| Crystal | Functional | Remark | Effective workfunction Φ_eff [eV] |
|---|---|---|---|
| a-SiO2–Zr3Nb interface | ML-r²SCAN | a learned potential made the glass; this method failed a lab check | 3.68 |
| a-ZrO2–crystalline NbScN2 interface, interfacial oxygen 2 nm⁻² | ML-r²SCAN | a learned potential made the glass; this method failed a lab check | 4.17 |
| a-HfO2–crystalline Mg3Mo interface | ML-r²SCAN | a learned potential made the glass; this method failed a lab check | 3.46 |
| a-HfO2–crystalline Pt3Nb interface | ML-r²SCAN | a learned potential made the glass; this method failed a lab check | 4.68 |
| a-ZrO2–MoFe interface | ML-r²SCAN | a learned potential made the glass; this method failed a lab check | 4.11 |
| a-HfSiO4–crystalline WYN2 interface, interfacial oxygen 2 nm⁻² | ML-r²SCAN | a learned potential made the glass; this method failed a lab check | 3.97 |
| a-ZrO2–largely disordered La interface | ML-r²SCAN | a learned potential made the glass; this method failed a lab check | 3.56 |
| LaSi3 on amorphous HfSiO4 | ML-r²SCAN | a learned potential made the glass; this method failed a lab check | 3.77 |
| a-ZrO2–crystalline Nb3HfC4 interface, interfacial oxygen 7 nm⁻² | ML-r²SCAN | a learned potential made the glass; this method failed a lab check | 3.86 |
| a-Al2O3–Ru3Re interface | ML-r²SCAN | a learned potential made the glass; this method failed a lab check | 4.45 |
| a-Al2O3–Fe3Ir interface, interfacial oxygen 4.5 nm⁻² | ML-r²SCAN | a learned potential made the glass; this method failed a lab check | 5.29 |
| a-ZrO2–Ni3Fe interface | ML-r²SCAN | a learned potential made the glass; this method failed a lab check | 4.36 |
| a-ZrO2–Ta3Ca interface | ML-r²SCAN | a learned potential made the glass; this method failed a lab check | 3.55 |
| a-ZrO2–Ir3Sb interface | ML-r²SCAN | a learned potential made the glass; this method failed a lab check | 4.75 |
| a-Al2O3–Mn3Sn interface | ML-r²SCAN | a learned potential made the glass; this method failed a lab check | 4.40 |
| crystalline Hf3TiC4 on amorphous ZrO2 | ML-r²SCAN | a learned potential made the glass; this method failed a lab check | 4.57 |